Surrogate-model predictions

Calculations on La(001) on Ti2N(110) (anti-rutile structure) with ML-estimated r2SCAN+rVV10 (remark: this method has passed no lab check, and failed one on pairs that react) yield an interface separation energy of 2.47 J/m².
Calculations on L12 Ni₃Si(100) deposited on hexagonal Re(101̄0) with ML-estimated r2SCAN+rVV10 yield a work of separation per unit area of 5.45 J/m².
With ML-estimated r2SCAN+rVV10, we obtain for the Ir(001)–LiYF₄(101) interface (remark: this method failed a lab check: a work of adhesion's change between two substrates) an interface separation energy of 0.61 J/m².
With ML-estimated r2SCAN+rVV10, we obtain for orthorhombic Cu₂GeTe₃(121) deposited on wurtzite-derived Zn₂PN₃(100) (remark: this method failed a lab check: work of separation) a work of separation per unit area of 0.65 J/m².